1. CuGa2 on O-terminated diamond(001): ML-r²SCAN with HSE06 band edges (remark: this method failed a lab check) barrier height Φ_Bn 3.6 eV
2. Ce2Li2Pb [Cmmm]: ML-DFT-r2SCAN bulk modulus 33 GPa
3. amorphous B53Li25Al22 oxide: ML-r²SCAN with HSE06's shift (remark: a learned potential made the glass; this method failed a lab check) predicted optical band gap E_g from the Tauc plot 7.1 eV
4. Sc5MnCu4 [P4/mmm], (103) surface: ML-DFT-r2SCAN vacuum work function 3.5 eV
5. Ba₂SrTeO₆ [No. 225], potassium dopant on a barium site, optimal growth conditions for forming the defect: ML-r²SCAN with HSE06 band edges (remark: further charges may be stable) formation energy (E_F = E_g/2) -0.9 eV
6. Tb₂MgCu₆Ge₉ [No. 127]: ML-DFT-r2SCAN bulk resistivity at room temperature 36 uOhm cm
7. Rb₂Mg₃Te₄ [No. 72]: ML-DFT-r2SCAN m_e* 0.27 m_e
8. 4H-SiC(0001̄) contacted by ZrNi₃: ML-DFT-r2SCAN interfacial energy per unit area (γ_int) 1.3 J m-2
9. α-silicon nitride-structured silicon nitride (0001)/cerium(001) interface: ML-r²SCAN+rVV10 (remark: this method failed a lab check) work of interfacial separation per unit area 2.8 J m-2
10. Li₂BiInO₄ [No. 164], antisite lithium on the indium sublattice: ML-r²SCAN with HSE06 band edges (remark: further charges may be stable) charge-state transition level (+/0) referenced to the VBM 0.3 eV
11. HgZnS2 [Pmn21], Li on Hg's site, in the growth that favours it most: ML-r²SCAN with HSE06 band edges (remark: further charges may be stable) formation energy (E_F = E_g/2) 0.0 eV
12. TmCuSb₂ [No. 129], (100) surface plane: ML-DFT-r2SCAN vacuum work function 4.3 eV
13. zinc oxide (0001̄) contacted by dititanium nitride: ML-DFT-r2SCAN interfacial energy per unit area (γ_int) -2.7 J m-2
14. CaAcMo₂O₈ [No. 82]: ML-r²SCAN+U+rVV10 m_e* 4 m_e
15. Hf5Ti5Pt2Pb6 [Cmmm]: ML-DFT-r2SCAN Drude plasma frequency 2.3 eV
16. Cs₄RbCuO₂S [No. 123]: ML-r²SCAN+rVV10 heat of formation -1.2 eV atom⁻¹
17. Tl(0001) on CaO(110) (rock salt structure): ML-r²SCAN+rVV10 with HSE06 band edges barrier height Φ_Bn 2.0 eV
18. LiSb₃O₄Br₂ [No. 38], (100) surface plane: ML-DFT-r2SCAN ionization energy 6.4 eV
19. cubic TbHg(111)/trigonal zirconium disulfide (0001) contact: ML-r²SCAN+rVV10 with HSE06 band edges (remark: this method failed a lab check; 4f levels left out) barrier height Φ_Bn 0.2 eV
20. cubic titanium nitride (100)/β-Ba₂TiO₄(101̄) contact: ML-r²SCAN+rVV10 with HSE06 band edges (remark: this method failed a lab check) barrier height Φ_Bn 1.4 eV
21. amorphous Si65Al23La12 oxide: ML-DFT-r2SCAN (remark: a learned potential made the glass) predicted electronic gap counting tail states 4.4 eV
22. InAlP₂(110) contacted by TaPd₃: ML-DFT-r2SCAN interfacial energy per unit area (γ_int) 0.5 J m-2
23. NbCoAl5 [P4/mmm], (112) surface: ML-DFT-r2SCAN vacuum work function 4.6 eV
24. tetragonal Cu₂HgSiTe₄(001)/cubic copper niobium selenide (100) interface: ML-r²SCAN+rVV10 with HSE06 band edges valence-band offset (Cu₂HgSiTe₄ minus Cu₃NbSe₄) 0.9 eV